Read every value below as a machine-learned estimate of what the stated method would give, not as a calculation or measurement. Some random noise has been added.

The ML-estimated HSE06 value of the pair binding strength (energy by which the neutral pair lies below its separate neutral constituents) for the V_As defect adjacent to the La-on-Ga substitution in InGaAs2 (P-4m2) is about 1.2 eV.
For a system consisting of a film of In(101) on La-ended X1 oxyorthosilicate-type La2SiO5(010) with C at a dose of 1.0e15 cm^-2 at the interface (remark: not checked against measurements), the ML-estimated r2SCAN relaxed separation energy per unit area is about 0.2 J/m².
The short answer is that the ML-estimated r2SCAN work of separation for an overlayer of Rh(111) on LaScO3(001) (orthorhombic perovskite structure) with F at a dose of 7.5e14 cm^-2 at the buried interface (remark: not checked against measurements) is about 1.9 J/m².
For interstitial vanadium trapped by a complex of one vacancy and three Zn on adjoining lattice sites in germanium, the trap binding energy (last interstitial only, all species neutral, positive if trapped) at the ML-estimated HSE06 level of theory is 2.13 eV.
The ML-estimated HSE06 functional places the defect-pair binding energy for the N interstitial next to Cl at a site normally held by Se in ZnSe (remark: all defects neutral) at 2.2 eV.
The ML-estimated r2SCAN+rVV10 number for the work of adhesion (energy per area to part the interface into relaxed surfaces, leaving the impurity where the energy is lower) of Pt(111) on Ga-ended Ti2GaC(0001) (211 MAX structure) with Al at a coverage of 0.56 ML between them (remark: this method has passed no lab check, and failed one on pairs that react) is about 2.8 J/m2.
With exchange and correlation described by ML-estimated HSE06, the incremental interstitial binding energy for Cl at an interstitial site added to the vacancy-centred S4V cluster in silicon (remark: all defects neutral) is 1.9 eV.
What does ML-estimated r2SCAN give for the relaxed work of separation of ReB2(10-10) (rhenium diboride structure) covered first with 3/4 ML of Ti and then with RuAl(110) (remark: not checked against measurements)? 4.7 J/m².
With the ML-estimated HSE06 functional, the total complex binding energy (summed formation energies of the neutral constituents minus that of the neutral cluster) for the SeBeV cluster in germanium works out to 3.6 eV.
For a single B atom replacing Si at the buried interface of RhGe (MnP type)-covered Si(001) (remark: an idealized interface), ML-estimated r2SCAN gives the segregation energy per atom (most stable interface position minus a position inside the semiconductor) as about -0.5 eV.
This section concerns the Yb3Si5/SiGe(001) interface with Sb at a site normally held by Si (remark: an idealized interface), whose interface segregation energy (referenced to the dopant inside the semiconductor, negative if the best interface site attracts it) in ML-estimated r2SCAN is -0.75 eV.
The pair binding strength (energy by which the neutral pair lies below its separate neutral constituents) that ML-estimated HSE06 assigns to Fe substituting for Ge immediately neighbouring the C_Ge substitutional defect in SiGe, ordered as zinc blende (the real alloy is random) is 0.2 eV.
For reference, the ML-estimated HSE06 binding energy (energy released when two neutral defects form a neutral pair) for a pair of adjacent defects in SiGe, ordered as zinc blende (the real alloy is random) comprising interstitial Ag and the N_Ge substitutional defect is about 1.49 eV.
The table lists the ML-estimated r2SCAN minimum segregation energy (interface minus semiconductor interior, at the most favourable site) for interstitial B at the boundary between SiGe(110) and a film of CoSi (FeSi type) (remark: an idealized interface) as -3.4 eV.
For the segregation energy of a substitutional Se atom at the interface between YGe (CrB type) and SiGe(001) (remark: an idealized interface), ML-estimated r2SCAN yields -2.9 eV.
For a single SeSb2V defect in germanium, ML-estimated HSE06 gives the total complex binding energy (summed formation energies of the neutral constituents minus that of the neutral cluster) as 5.5 eV.
